ZnIn9AgOs2 [P63mc] by ML-r2SCAN meta-GGA -> N(EF) with SOC 0.402 per eV per atom